Learned estimates of DFT results for materials that may not exist (not first-principles results):

ZrMn3Ni2Pt4 (#107) / ML-r2SCAN / compression modulus: 179 GPa
In0.0625Al0.9375P/Al0.1875Ga0.8125As heterostructure, (001) orientation, at the in-plane lattice constant of GaAs / ML-HSE06 + spin-orbit coupling (remark: this method failed a lab check) / VBM of In0.0625Al0.9375P relative to Al0.1875Ga0.8125As: -0.78 eV
WCoSi (#62), (1 0 0) slab / ML-r2SCAN / work function Φ: 4.38 eV
amorphous Sb32B14Te54 (at.%) / ML-r2SCAN+rVV10 (remark: a learned potential made the glass) / tensile modulus: 21.7 GPa